Compound & Symmetry & Method & ε$_{2}$ at 0.75 eV excluding the intraband (Drude) term \\
\hline
Ga$_{6}$Yb$_{21}$Zr$_{2}$ & Fm-3m & ML-r2SCAN & 55 \\